Rough figures, taken from calculations and perturbed at random.

Based on approximate r2SCAN+rVV10 with HSE06 band edges, the hole barrier from the lower sheet into the upper for a LaOCl/MoSe2 van der Waals heterostructure (remark: this method failed a lab check: barrier for holes) is estimated at about 2.6 eV.
The hole barrier from the lower sheet into the upper obtained with approximate r2SCAN+rVV10 with HSE06 band edges for a SnSb2Te4/PtSTe van der Waals heterostructure (remark: this method failed a lab check: barrier for holes) is about 0.10 eV.
Property: hole barrier from the lower sheet into the upper; system: a MgAl2Se4/MoTeS van der Waals heterostructure (remark: this method failed a lab check: barrier for holes); approximate r2SCAN+rVV10 with HSE06 band edges value: about -0.55 eV.
Our approximate r2SCAN+rVV10 with HSE06 band edges estimate of the hole barrier from the lower sheet into the upper for PbI2 on GaSe (remark: this method failed a lab check: barrier for holes) is about 0.39 eV.
Within the approximate r2SCAN+rVV10 with HSE06 band edges approximation, the hole barrier from the lower sheet into the upper for WSTe on GaSe (remark: this method failed a lab check: barrier for holes) takes the value -1.5 eV.
Using approximate r2SCAN+rVV10 with HSE06 band edges, we find that the hole barrier from the lower sheet into the upper for MoSi2N4 on ZrSeS (remark: this method failed a lab check: barrier for holes) is about -0.26 eV.
System: WSe2 on PtSe2 (remark: this method failed a lab check: barrier for holes); functional: approximate r2SCAN+rVV10 with HSE06 band edges; hole barrier from the lower sheet into the upper: -0.4 eV.
If approximate r2SCAN+rVV10 with HSE06 band edges is used for a MoSTe/WSSe van der Waals heterostructure (remark: this method failed a lab check: barrier for holes), the resulting hole barrier from the lower sheet into the upper is -0.5 eV.
If approximate r2SCAN+rVV10 with HSE06 band edges is used for a WSTe/W0.5Mo0.5Se2 van der Waals heterostructure (remark: this method failed a lab check: barrier for holes), the resulting hole barrier from the lower sheet into the upper is -0.55 eV.
Here the hole barrier from the lower sheet into the upper for a BiClTe/In2Se3-tet van der Waals heterostructure (remark: this method failed a lab check: barrier for holes) is given by approximate r2SCAN+rVV10 with HSE06 band edges as 0.5 eV.
Estimated hole barrier from the lower sheet into the upper for a PdS2/MoSTe van der Waals heterostructure (remark: this method failed a lab check: barrier for holes) (approximate r2SCAN+rVV10 with HSE06 band edges): 1.25 eV.
Method: approximate r2SCAN+rVV10 with HSE06 band edges; property: hole barrier from the lower sheet into the upper; structure: an In2Se3-tet/HfS3 van der Waals heterostructure (remark: this method failed a lab check: barrier for holes); value: about -0.64 eV.
